Output of a DFT surrogate for possibly hypothetical materials

ML-r2SCAN+rVV10 with HSE06 band edges predicts that a TaAs(001)/BiScO₃(010) Schottky contact (remark: this method failed a lab check) has an n-type barrier height of 0.85 eV.

ML-r2SCAN+rVV10 with HSE06 band edges predicts that a hexagonal Co(101̄0)/BaSnF₆(112̄0) Schottky contact (remark: this method failed a lab check) has an n-type barrier height of 1.06 eV.

ML-r2SCAN+rVV10 with HSE06 band edges predicts that a TiAlN₂(001) [rock salt (100)]/PrN(100) Schottky contact (remark: this method failed a lab check; 4f levels left out) has an n-type barrier height of -0.55 eV.

ML-r2SCAN+rVV10 with HSE06 band edges predicts that C2/m TiO(20-1) on Cmc21 SrBi2Ta2O9(100) (remark: this method failed a lab check) has an n-type barrier height of 0.73 eV.

ML-r2SCAN+rVV10 with HSE06 band edges gives Pnma Cr3C2(001) on F-43m NdPdBi(100) (remark: this method failed a lab check; 4f levels left out) an n-type barrier height of 0.30 eV.

ML-r2SCAN+rVV10 with HSE06 band edges gives Fm-3m Ni(100) on P41212 TeO2(110), fit 2 (remark: this method failed a lab check) an n-type barrier height of 2.06 eV.

ML-r2SCAN+rVV10 with HSE06 band edges predicts that a Pt(111)/CaMg₂As₂(0001) Schottky contact (remark: this method failed a lab check) has an n-type barrier height of 0.97 eV.

ML-r2SCAN+rVV10 with HSE06 band edges gives a VN(100)/Ba₂SnO₄(001) Schottky contact (remark: this method failed a lab check) an n-type barrier height of 0.82 eV.